Rough figures, taken from calculations and perturbed at random.

For the interface of Si₀.₇₅Ge₀.₂₅ grown on (110) silicon (remark: the alloy is an ordered stand-in), the conduction-band offset (Si₀.₇₅Ge₀.₂₅ minus Si) at the approximate r2SCAN level of theory is -0.06 eV.
Next is F migration by the interstitial mechanism in LaAlO3 (R-3c, rhombohedral, charge -1), where approximate HSE06 puts the 3D migration barrier at 0.94 eV.
This section concerns a pair made of a substitutional gold dopant and a substitutional bismuth dopant (Au_Si–Bi_Si) in c-Si, whose association energy (neutral pair from neutral constituents, energy cost of separating the pair) in approximate HSE06 is about 1.08 eV.
System: a pair made of lutetium at the hafnium position and niobium at the hafnium position (Lu_Hf–Nb_Hf) in m-HfO₂; functional: approximate HSE06; association energy (EF at the CBM, energy cost of separating the pair): -0.25 eV.
